Surrogate-model predictions for real and hypothetical materials

Task: estimate the ML model of a dielectric-dependent hybrid + spin-orbit coupling result for the CaTi0.75Hf0.25O3–SrTiO3 heterointerface, coherently strained to (001)-oriented KTaO3 (remark: this method failed a lab check).
Answer: valence-band offset (first layer minus the second layer) -0.37 eV